Machine-learning estimates, not calculations

At the ML-r2SCAN+rVV10 level, α-Pt2Si(100)/tetragonal TlInSe2(211) (remark: this method failed a lab check: work of separation) shows a work of separation of 1.05 J/m².
At the ML-r2SCAN+rVV10 level, I41/amd Mo2N(001) on Fm-3m La(100) shows a work of separation of 2.53 J/m².
At the ML-r2SCAN+rVV10 level, Fm-3m Ir(111) on P6/mmm SrAg5(11-21) shows a work of separation of 2.87 J/m².
At the ML-r2SCAN+rVV10 level, monoclinic Pt3Si(110)/trirutile MgSb2O6(001) (remark: this method failed a lab check: work of separation) shows a work of separation of 2.43 J/m².
At the ML-r2SCAN+rVV10 level, antiperovskite Ti3AlN(110)/monoclinic Ga2O3(100) (remark: this method failed a lab check: work of separation) shows a work of separation of 2.53 J/m².
According to ML-r2SCAN+rVV10, kagome CoSn(10-10)/rhombohedral Ni3C(01-12) has a work of separation of 3.25 J/m².
According to ML-r2SCAN+rVV10, P41212 Ti5Si4(101) on Pm-3m YbPd(110) has a work of separation of 2.61 J/m².
According to ML-r2SCAN+rVV10, MoB2(10−14) covered by Al3Sc(111) (remark: this method has passed no lab check, and failed one on pairs that react) has a work of separation of 3.15 J/m².
At the ML-r2SCAN+rVV10 level, fcc Cu(100)/orthorhombic Cr3C2(101) shows a work of separation of 3.39 J/m².
At the ML-r2SCAN+rVV10 level, fcc Pd(110)/cubic HfRu(110) shows a work of separation of 4.55 J/m².
According to ML-r2SCAN+rVV10, Fm-3m Ac(110) on P-4m2 AlInAs2(112) [zincblende (110)] (remark: this method failed a lab check: work of separation) has a work of separation of 1.94 J/m².
At the ML-r2SCAN+rVV10 level, cubic Co2MnSi(111)/fcc Ac(100) shows a work of separation of 3.13 J/m².
According to ML-r2SCAN+rVV10, P4/mmm CuAu(001) on Fd-3m ZnCr2O4(100) (remark: this method failed a lab check: work of separation) has a work of separation of 2.29 J/m².
According to ML-r2SCAN+rVV10, cubic YH2(111)/monoclinic In2Ge2O7(010) (remark: this method failed a lab check: work of separation) has a work of separation of 2.21 J/m².
According to ML-r2SCAN+rVV10, P63/mmc TaS2(0001) on Imma Ca3GeO(110) (remark: this method failed a lab check: work of separation) has a work of separation of 1.75 J/m².
According to ML-r2SCAN+rVV10, Fm-3m PtIn2(110) on Fm-3m ErSb(100) has a work of separation of 1.26 J/m².
At the ML-r2SCAN+rVV10 level, P-62m TaN(10-10) on C2/m TaAs2(10-1) shows a work of separation of 2.28 J/m².
At the ML-r2SCAN+rVV10 level, orthorhombic PbO(100)/hexagonal Na3Sb(0001) shows a work of separation of 0.31 J/m².
At the ML-r2SCAN+rVV10 level, hexagonal Zr5Al3C(10-11)/hexagonal TaB2(10-11) shows a work of separation of 3.05 J/m².
According to ML-r2SCAN+rVV10, orthorhombic SrBi2Ta2O9(100)/tetragonal Sr2ZnN2(001) has a work of separation of 1.48 J/m².
According to ML-r2SCAN+rVV10, monoclinic Pt3Si(11-1)/cubic ZrO2(111) (remark: this method failed a lab check: work of separation) has a work of separation of 1.09 J/m².
According to ML-r2SCAN+rVV10, B-ended MoB2(0001) covered by Pb(111) (remark: this method has passed no lab check, and failed one on pairs that react) has a work of separation of 1.52 J/m².
At the ML-r2SCAN+rVV10 level, CsCl-type TmTl(111)/orthorhombic CaAg(111) shows a work of separation of 1.63 J/m².
According to ML-r2SCAN+rVV10, tetragonal Mn2Au(001)/C49 ZrSi2(001) has a work of separation of 2.85 J/m².
At the ML-r2SCAN+rVV10 level, V-ended V3Si(111) covered by Tl(0001) (remark: this method has passed no lab check, and failed one on pairs that react) shows a work of separation of 2.2 J/m².
According to ML-r2SCAN+rVV10, B2 HoRh(110)/rhombohedral YOF(01-12) (remark: this method failed a lab check: work of separation) has a work of separation of 1.14 J/m².
According to ML-r2SCAN+rVV10, Fd-3m LaRh2(110) on Pnma SrRuO3(010) has a work of separation of 3.29 J/m².
At the ML-r2SCAN+rVV10 level, Cmcm ZrSi(111) on Fm-3m TbTe(100) shows a work of separation of 1.24 J/m².
According to ML-r2SCAN+rVV10, CsCl-type NdZn(111)/cubic LaSn3(111) has a work of separation of 1.89 J/m².
At the ML-r2SCAN+rVV10 level, Fm-3m KCl(110) on F-43m CdTe(100) shows a work of separation of 0.41 J/m².
According to ML-r2SCAN+rVV10, Fdd2 Ag2O3(110) on P21/c Bi2O3(10-1) has a work of separation of 1.25 J/m².
At the ML-r2SCAN+rVV10 level, R-3m PtCoO2(11-20) on Cmcm ZrSi2(021) shows a work of separation of 3.06 J/m².